Estimates, from a fitted model

Table. ML-estimated formation enthalpy [eV/atom].
Bi₂₅SmO₃₉ is -1.3
Ca₃Ge₂H₆O₁₀ is -2.1
Au₀.₄Pd₀.₆ is -0.07
Nd₀.₂₅Y₀.₇₅B₆ is -0.46
cubic RbBr₀.₇₇Cl₀.₂₃ (Fm3̄m, No. 225) is -2.1
Rb₃GaCl₆ is -2.0
Ti2CdS5 is -1.3
YCuSb₂ is -0.71
H3P is 0.02
IrF4 is -1.5
CoSe₀.₅₃₄S₀.₃₅₆ is -0.40
NaH3Cl4 is -1.1
tetragonal Mn₈P (I4/mmm, No. 139) is -0.23
Ni2SiH2O5 is -1.8
ZnGeO3 is -1.9
CaN₈ is 0.14
K₄WO₅ is -2.1
Zn₂H₅Ru₂NF₁₄ is -1.8
TlI₃ is -0.34
PdIn₂ is -0.48
ordered Mg₀.₂₅Hg₀.₇₅ is -0.16
BSi₃ is 0.05
Nb3H2C4I9 is -0.22
Be2GeH2O5 (Imm2) is -2.1
Ca₂Fe is 0.05
SnP2W5 is -0.13
Fe₁₂Si₅ is -0.27
La3TbSn3O12 is -3.0
Na₃TeNO₃ is -1.3
Cu₀.₉₂Pt₁.₀₃₅Mn₁.₀₃₅Se₄ is -0.43
Be₂Sb₆Se₁₁ is -0.38
AlCdF5 is -3.2